Surrogate-model predictions

ML-r2SCAN run on Br1 Lu1 Mo1 O4 (space group P1̄) finished: hole mass = 1.21 m_e
ML-r2SCAN run on O24 Ru1 Sn11 (space group Pmmm) finished: hole mass = 5.8 m_e
ML-r2SCAN+rVV10 run on H1 K1 N4 Ni1 O2 S2 (space group P2₁/c) finished: hole mass = 4.0 m_e
ML-r2SCAN+U run on F1 H1 Mn1 O1 (space group P3̄m1) finished: hole mass = 8.6 m_e